These calculated values have been blurred a little, so none is exact

formula & symmetry & case & method & remark & result \\
\hline
quartz (SiO2) & P3221 & S_{O} & approximate hybrid DFT (HSE06) & at or just beyond a band edge in HSE06 & charge-state transition level (-/0) referenced to the VBM 8.29 eV \\
monoclinic ZrO2 & P21/c & C on O's site next to Sc on Zr's site & approximate hybrid DFT (HSE06) & C_O–Sc_Zr(+3) has rearranged away from the named sites & charge-state transition level (3+/5+) referenced to the VBM 2.06 eV \\
alpha-Al2O3 & R-3c & C on Al's site next to C on O's site & approximate hybrid DFT (HSE06) & the host may rearrange around C_Al–C_O(+7); C_Al–C_O(+7) may not be converged; C_Al–C_O(+5) may not be converged; the host may rearrange around C_Al–C_O(+5); a level of C_Al–C_O may be missing & charge-state transition level (5+/7+) referenced to the VBM -0.62 eV \\
GaN & - & N_{i}-Si_{Ga} & approximate hybrid DFT (HSE06) & - & charge-state transition level (+/2+) referenced to the VBM 0.57 eV \\
HfO2 & Pca21 & N on O's site next to Sr on Hf's site & approximate hybrid DFT (HSE06) & the host may rearrange around N_O–Sr_Hf(+5); N_O–Sr_Hf(+5) may not be converged; the host may rearrange around N_O–Sr_Hf(+3) & charge-state transition level (3+/5+) referenced to the VBM 0.81 eV \\
hexagonal BN & - & V_{N}-C_{N} & approximate hybrid DFT (HSE06) & C_N–v_N(0) has rearranged away from the named sites & charge-state transition level (0/+) referenced to the VBM 0.37 eV \\
AlN & - & Si_{Al}-Si_{Al} & approximate hybrid DFT (HSE06) & at or just beyond a band edge in HSE06 & charge-state transition level (2-/0) referenced to the VBM 5.48 eV \\